Compound	Symmetry	Case	Method	Remark	Result
fcc Pt(100)/cubic Ir$_{3}$Ge$_{7}$(110) stack, fit 2	-	-	ML-r2SCAN+rVV10	this method failed a lab check	work of separation 3.8 J m-2
amorphous Si57Ge22Zr14B7 oxynitride with 46% N	-	-	ML-r2SCAN+rVV10	a learned potential made the glass	mass density (ρ) 3.5 g cm⁻³
amorphous B40Al25Mo18Li17 oxide	-	-	ML-r2SCAN with HSE06's shift	a learned potential made the glass; this method failed a lab check	estimated E$_{g}$ (Tauc) 4.3 eV
interface of β-(Al$_{0.375}$Ga$_{0.625}$)$_{2}$O$_{3}$ with β-Al$_{0.25}$In$_{0.25}$Ga$_{1.5}$O$_{3}$ on β-Al$_{1.25}$Ga$_{0.75}$O$_{3}$(−201)	-	-	an ML model of a dielectric-dependent hybrid + SOC	this method failed a lab check	conduction band lineup (β-Al$_{0.25}$In$_{0.25}$Ga$_{1.5}$O$_{3}$ measured from β-Al$_{0.75}$Ga$_{1.25}$O$_{3}$) -0.6 eV
In$_{2}$Mo$_{9}$S$_{4}$Se$_{6}$	No. 111	-	ML-rev-vdW-DF2	-	formation energy per atom -0.5 eV atom⁻¹
body-centered tetragonal In(101)/tetragonal KInTe$_{2}$(100) interface	-	-	ML-r2SCAN+rVV10 with HSE06 band edges	this method failed a lab check	Schottky barrier height for electrons 0.1 eV
amorphous Se$_{67}$Sn$_{33}$	-	-	ML-r2SCAN+rVV10	a learned potential made the glass	E$_{form}$ -0.3 eV atom⁻¹
amorphous ZnO-ZrO$_{2}$-MgO (23 mol% ZrO$_{2}$ and 17 mol% MgO, balance ZnO)	-	-	ML-r2SCAN+rVV10	a learned potential made the glass	E$_{form}$ -2.4 eV atom⁻¹
Mn$_{4}$Ta$_{5}$V	No. 123	(110) face	ML-DFT (r2SCAN)	-	surface formation energy 3.0 J m-2
Mn6Sn2O	P4/mnc	(110) surface	ML-DFT (r2SCAN)	-	work function φ 4.1 eV
Li3In3O8	R-3m	neutral O vacancy, O-rich	ML-DFT (r2SCAN)	-	formation energy -0.2 eV
Nb5Si3 on InP(110)	-	-	ML-r2SCAN with HSE06 band edges	this method failed a lab check	Schottky barrier height for electrons 0.3 eV
Ag$_{2}$BeSnTe$_{4}$	No. 82	-	ML-DFT (r2SCAN)	-	κ$_{L}$ (avg., isotopically pure, 300 K, r2SCAN-BTE) 1.8 W/m-K
amorphous HfMgO3 on Si3Ge	-	-	ML-r2SCAN with hybrid band edges	a learned potential made the glass; this method failed a lab check	conduction band lineup (HfMgO$_{3}$ measured from Si$_{3}$Ge) 2.0 eV
amorphous Ta$_{2}$O$_{5}$-Al$_{2}$O$_{3}$-TiO$_{2}$ (40.9 mol% Al$_{2}$O$_{3}$ and 18.2 mol% TiO$_{2}$, balance Ta$_{2}$O$_{5}$)	-	-	ML-r2SCAN+rVV10	a learned potential made the glass	E$_{form}$ -3.1 eV atom⁻¹
Cl$_{7}$Mo$_{3}$Se	No. 88	-	ML-hybrid DFT (HSE06)	-	estimated bandgap energy 2.7 eV
amorphous HfO$_{2}$-Al$_{2}$O$_{3}$-SiO$_{2}$ (19 mol% Al$_{2}$O$_{3}$ and 17.9 mol% SiO$_{2}$, balance HfO$_{2}$)	-	-	ML-r2SCAN+rVV10	a learned potential made the glass	mass density (ρ) 6.7 g cm⁻³
interface of β-Al$_{0.5}$In$_{0.25}$Ga$_{1.25}$O$_{3}$ with β-AlIn$_{0.5}$Ga$_{0.5}$O$_{3}$ on β-Ga$_{2}$O$_{3}$(010)	-	-	an ML model of a dielectric-dependent hybrid + SOC	this method failed a lab check	conduction band lineup (β-AlIn$_{0.5}$Ga$_{0.5}$O$_{3}$ measured from β-Al$_{0.5}$In$_{0.25}$Ga$_{1.25}$O$_{3}$) -0.2 eV
Ag$_{2}$F$_{6}$Hf	No. 189	$\mathrm{Te_{F}}$	ML-r2SCAN with HSE06 band edges	further charges may be stable	(0/-1) level relative to the valence band maximum 2.7 eV
interface of β-Lu$_{0.25}$In$_{0.25}$Y$_{1.5}$O$_{3}$ with β-(Al$_{0.75}$In$_{0.25}$)$_{2}$O$_{3}$ on β-Ga$_{2}$O$_{3}$(001)	-	-	an ML model of a dielectric-dependent hybrid + SOC	this method failed a lab check	conduction band lineup (β-Al$_{1.5}$In$_{0.5}$O$_{3}$ measured from β-Lu$_{0.25}$In$_{0.25}$Y$_{1.5}$O$_{3}$) -0.8 eV
amorphous MgO-SiO$_{2}$-Ta$_{2}$O$_{5}$-Y$_{2}$O$_{3}$ (43.3 mol% SiO$_{2}$, 6.1 mol% Ta$_{2}$O$_{5}$ and 5 mol% Y$_{2}$O$_{3}$, balance MgO)	-	-	an ML model of a learned potential	-	mass density (ρ) 3.7 g cm⁻³
Al$_{2}$Mg$_{2}$O$_{5}$	No. 8	-	ML-r2SCAN+U	without LO-TO splitting	maximum zone-center phonon frequency (no LO-TO splitting) 822 1/cm
Cs$_{2}$GeS$_{4}$Zn	No. 15	-	ML-hybrid DFT (HSE06)	-	estimated bandgap energy 3.5 eV
sulvanite-type Cu$_{3}$TaTe$_{4}$(110) deposited on cubic CdTe(110)	-	-	ML-r2SCAN+rVV10 with HSE06 band edges	-	valence band lineup (Cu$_{3}$TaTe$_{4}$ measured from CdTe) 0.5 eV